B0.73Ti0.15Fe0.12 glass was studied in ML-DFT (r2SCAN) (remark: a learned potential made the glass; the modulus is about 15% above a fully relaxed glass's), where its elastic modulus (E) equals 261 GPa.

Within ML-r²SCAN+rVV10, amorphous Hf53Si47 oxynitride with 41% N (remark: a learned potential made the glass) is found to have an elastic modulus (E) of 146 GPa.

silicon-carbon-nitrogen-hydrogen glass (29 at.% Si, 51 at.% C, 6 at.% N and 14 at.% H, density 2.207 g/cm³) was studied in ML-r²SCAN+rVV10 (remark: a learned potential made the glass), where its elastic modulus (E) equals 157 GPa.

Within ML-r²SCAN+rVV10, InSnGaOx glass (In:Sn:Ga = 48:41:11) (remark: a learned potential made the glass) is found to have an elastic modulus (E) of 118 GPa.

amorphous Si–Al–B–O–N (25.8 at.% Si, 8.2 at.% Al, 3.4 at.% B, 49.4 at.% O and 13.1 at.% N) was studied in ML-r²SCAN+rVV10 (remark: a learned potential made the glass), where its elastic modulus (E) equals 102 GPa.

hafnium lanthanum oxynitride glass (Hf0.8La0.2O1.603N0.198) was studied in ML-r²SCAN+rVV10 (remark: a learned potential made the glass), where its elastic modulus (E) equals 131 GPa.

Pt0.95N0.05 glass (density 2.344 g/cm³) was studied in ML-r²SCAN+rVV10 (remark: a learned potential made the glass), where its elastic modulus (E) equals 113 GPa.

Within ML-r²SCAN+rVV10, Si0.66Al0.2Zr0.14O1.9 glass (remark: a learned potential made the glass) is found to have an elastic modulus (E) of 75 GPa.

Within ML-r²SCAN+rVV10, silicon barium aluminum strontium oxynitride glass (Si0.42Ba0.29Al0.2Sr0.09O0.698N0.548) (remark: a learned potential made the glass) is found to have an elastic modulus (E) of 82 GPa.

Within ML-r²SCAN+rVV10, amorphous Sb37Mo15Al10Te38 (remark: a learned potential made the glass) is found to have an elastic modulus (E) of 34.5 GPa.

Within ML-r²SCAN+rVV10, amorphous Ti35Ge28Nb26Si11 oxide (remark: a learned potential made the glass) is found to have an elastic modulus (E) of 72 GPa.

Within ML-r²SCAN+rVV10, Ta0.48Hf0.47Ti0.05O2.24 glass (remark: a learned potential made the glass) is found to have an elastic modulus (E) of 116 GPa.